Estimates, from a fitted model

For each compound: ML-estimated electronic dielectric constant; ML-estimated Debye temperature [K]; ML-estimated thermal conductivity [W m⁻¹ K⁻¹]; ML-estimated band-gap energy [eV]
selenium hexafluoride (SeF6) (Pnma) = 1.9 154 1.41 6.88
NiAlO(PO4) = 2.7 608 4.58 4.89
scandium aluminum selenide ScAlSe3 (Cmc21) = 6.1 237 2.11 2.11
potassium thiogallate (KGaS2) = 4.1 249 2.77 3.65
CeGe4As12 = 17 270 2.17 0.71
Sr2Zn2Fe12O22 = 5.2 520 4.93 1.81
Al0.64In0.13Ga0.23As0.5N0.5 = 7.5 439 5.3 1.50
ytterbium calcium bromide Yb0.9Ca0.1Br3 = 3.4 138 0.88 3.23